Estimates for ideal, clean interfaces

Compound & Functional & Ideal work of separation [J/m²] \\
\hline
rhombohedral Ti2O3(0001)/hexagonal TaB2(0001) & ML-estimated r2SCAN+rVV10 & 3.08 \\
rhombohedral Ni3Se2(10-11)/cubic TaC(100) & ML-estimated r2SCAN+rVV10 & 1.32 \\
tetragonal Zr3Te(110)/hexagonal Hf(0001) & ML-estimated r2SCAN+rVV10 & 3.84 \\
Co2Si-type Ni2Ge(100)/hexagonal Tm(10-10) & ML-estimated r2SCAN+rVV10 & 3.59 \\
rhombohedral B6P(01-12)/orthorhombic CaNb2O4(010) & ML-estimated r2SCAN+rVV10 & 1.31 \\
cubic CdF2(111)/cubic Ag2O(100) & ML-estimated r2SCAN+rVV10 & 0.98 \\
Fm-3m GdSb(100) on Pnma Cr3C2(001) & ML-estimated r2SCAN+rVV10 & 2.77 \\
monoclinic Al2O3(100)/orthorhombic SiSe2(010) & ML-estimated r2SCAN+rVV10 & 0.28 \\
hexagonal WC(10-11)/hexagonal NbB2(0001) & ML-estimated r2SCAN+rVV10 & 5.61 \\
rhombohedral RbSmO2(10-14)/TiO2(101) [I41/amd] & ML-estimated r2SCAN+rVV10 & 1.06 \\
face-centered cubic Pt(110)/hexagonal Zr(10-10) & ML-estimated r2SCAN+rVV10 & 6.22 \\
rhombohedral SrZrN2(10-14)/cubic RbBr(100) & ML-estimated r2SCAN+rVV10 & 0.38 \\